Machine-learning estimates for real and hypothetical materials (not calculations)

With ML-r2SCAN+rVV10 with HSE06 band edges, we obtain for Cmcm Hf3AlN(001) on P-3m1 Hf2N2S(01-11) (remark: this method failed a lab check) an n-SBH of 0.04 eV. With ML-r2SCAN+rVV10 with HSE06 band edges, we obtain for the rhombohedral PdCoO2(0001)/tetragonal CuGaTe2(103) contact (remark: this method failed a lab check) an n-SBH of 0.85 eV. With ML-r2SCAN+rVV10 with HSE06 band edges, we obtain for the fcc Au(111)/cubic SrTiO3(110) contact (remark: this method failed a lab check) an n-SBH of 0.60 eV. With ML-r2SCAN+rVV10 with HSE06 band edges, we obtain for the cubic LaCd(100)/cubic CuI(100) contact, lattice match 2 (remark: this method failed a lab check) an n-SBH of 1.20 eV. With ML-r2SCAN+rVV10 with HSE06 band edges, we obtain for the cubic Laves phase YPt2(100)/cubic AlSb(110) contact (remark: this method failed a lab check) an n-SBH of 1.00 eV. Calculations on Pnma SrNbO3(100) on Im-3 IrSb3(110) with ML-r2SCAN+rVV10 with HSE06 band edges (remark: this method failed a lab check) yield an n-SBH of 0.73 eV. With ML-r2SCAN+rVV10 with HSE06 band edges, we obtain for the tetragonal CoGa3(100)/monoclinic AlWO4(20-1) contact (remark: this method failed a lab check) an n-SBH of 0.37 eV. With ML-r2SCAN+rVV10 with HSE06 band edges, we obtain for the orthorhombic FeAl3Si2(110)/cubic SiGe(110) contact, lattice match 2 (remark: this method failed a lab check) an n-SBH of 0.78 eV. Calculations on the CsCl-type ThTe(110)/trirutile ZnSb2O6(100) contact with ML-r2SCAN+rVV10 with HSE06 band edges (remark: this method failed a lab check) yield an n-SBH of -0.65 eV. Calculations on the β′-TaRu(111)/orthorhombic ScAlN2(010) [wurtzite (10-10)] contact with ML-r2SCAN+rVV10 with HSE06 band edges (remark: this method failed a lab check) yield an n-SBH of 1.68 eV. With ML-r2SCAN+rVV10 with HSE06 band edges, we obtain for the trigonal Sc2C(0001)/cubic Xe(111) contact (remark: this method failed a lab check) an n-SBH of 2.33 eV. With ML-r2SCAN+rVV10 with HSE06 band edges, we obtain for the hexagonal WN(0001)/orthorhombic InPO4(112) contact (remark: this method failed a lab check) an n-SBH of 1.04 eV.